compound & symmetry & functional & remark & result \\
\hline
diamond(100) with a Ti3AlC2 overlayer & - & ML-r²SCAN & - & interface energy 0.84 J/m² \\
Mg2TaN3 & Cmc21 & ML-r²SCAN & - & predicted band gap 3.53 eV \\
a-Al2O3–SiO2–Y2O3 (54.2 mol% Al2O3, 33.3 mol% SiO2, 12.5 mol% Y2O3) & - & ML-r²SCAN & a learned potential made the glass & formation energy -3.20 eV/atom \\
LaSc0.25Al0.75O3/BaSn0.5Hf0.5O3 heterojunction grown on KTaO3(001) & - & an ML model of a dielectric-dependent hybrid + spin-orbit coupling & this method failed a lab check & hole barrier from the first layer into the second 0.53 eV \\
FrCrS2 & R3m & ML-HSE & - & predicted band gap 2.25 eV \\
a-SiO2/a-HfO2 heterostructure with a ternary oxide interlayer of 75 cation% Yb and 25 cation% Mo & - & ML-r²SCAN & a learned potential made the glass; this method failed a lab check; the HfO2 is largely crystalline & threshold shift -0.145 V \\
SrMg3Si2B6O17 & P21/c & ML-r²SCAN & - & predicted band gap 6.59 eV \\
TbCdS & P63/mmc & ML-r²SCAN & - & shear modulus 27.8 GPa \\